{"compound": "monoclinic Sc2Si2O7", "space_group": "No. 6", "method": "ML-HSE06 hybrid DFT", "index of refraction (n)": 1.78}
{"compound": "rhombohedral MgZnO2", "space_group": "No. 166", "method": "ML-HSE06 hybrid DFT", "index of refraction (n)": 1.89}
{"compound": "monoclinic PuRb2O2Br4", "space_group": "No. 12", "method": "ML-HSE06 hybrid DFT", "index of refraction (n)": 1.75}
{"compound": "Cd3B2Ge3O12", "space_group": "Ia-3d", "method": "ML-r²SCAN, of the electrons alone, at long wavelengths", "index of refraction (n)": 1.91}
{"compound": "cubic BaAgGeTaO6", "space_group": "No. 216", "method": "ML-HSE06, of the electrons alone, at long wavelengths", "index of refraction (n)": 2.16}
{"compound": "Sr2Cu2ZrS5", "space_group": "C2/m", "method": "ML-r2SCAN meta-GGA", "index of refraction (n)": 2.76}
{"compound": "monoclinic SnGaCsS4", "space_group": "No. 13", "method": "ML-r²SCAN and r²SCAN+rVV10", "index of refraction (n)": 2.04}
{"compound": "orthorhombic WGa2MnO8", "space_group": "No. 65", "method": "ML-HSE06 hybrid DFT", "index of refraction (n)": 2.34}
{"compound": "triclinic SmMnSe2O6Br", "space_group": "No. 2", "method": "ML-r²SCAN+U and HSE06", "index of refraction (n)": 1.84}
{"compound": "cubic Cs2PbNiN6O12", "space_group": "No. 202", "method": "ML-HSE06 hybrid DFT", "index of refraction (n)": 1.70}
{"compound": "gadolinium gallium garnet (Ga5Gd3O12)", "method": "ML-r2SCAN meta-GGA", "index of refraction (n)": 1.99}
{"compound": "cubic NbCoSr2S6", "space_group": "No. 225", "method": "ML-HSE06 hybrid DFT", "index of refraction (n)": 3.53}
{"compound": "tetragonal CrO5Sb", "space_group": "No. 85", "method": "ML-HSE06 hybrid DFT", "index of refraction (n)": 2.03}
{"compound": "orthorhombic Au2NCl3", "space_group": "No. 72", "method": "ML-HSE06 hybrid DFT", "index of refraction (n)": 2.15}
{"compound": "monoclinic C9H7AgN2", "space_group": "No. 4", "method": "ML-r2SCAN meta-GGA", "index of refraction (n)": 1.83}
{"compound": "rhombohedral TiMgO3", "space_group": "No. 148", "method": "ML-r2SCAN meta-GGA", "index of refraction (n)": 2.09}